# Surrogate-model predictions for known or invented materials (not first-principles results)

ML-DFT (r2SCAN) predicts that Ga6Te5Se (P-1) (for T = 300 K) has a lattice thermal conductivity κ_pure of isotopically pure material of 5.0 W/m·K. ML-r2SCAN+U predicts that CuHgMn2O6 (P1) (at 300 K) has a lattice thermal conductivity κ_pure of isotopically pure material of 7.3 W/m·K. ML-r2SCAN+rVV10 gives ordered Sb2Te0.5Se2.5 (I-4) (for T = 300 K) a lattice thermal conductivity κ_pure of isotopically pure material of 0.73 W/m·K. ML-DFT (r2SCAN) predicts that Sr2FeRh3O8 (P65) (at 300 K) has a lattice thermal conductivity κ_pure of isotopically pure material of 5.3 W/m·K. ML-r2SCAN+U gives Mg2CrV3O8 (R-3) (at 300 K) a lattice thermal conductivity κ_pure of isotopically pure material of 30.5 W/m·K. ML-DFT (r2SCAN) gives Li2PtO3 (C2/m) (at 300 K) a lattice thermal conductivity κ_pure of isotopically pure material of 4.2 W/m·K. ML-DFT (r2SCAN) predicts that Pb3Cu3P4O16 (C2/c) (for T = 300 K) has a lattice thermal conductivity κ_pure of isotopically pure material of 0.97 W/m·K. ML-DFT (r2SCAN) predicts that GaAgO2 (P43212) (for T = 300 K) has a lattice thermal conductivity κ_pure of isotopically pure material of 4.1 W/m·K.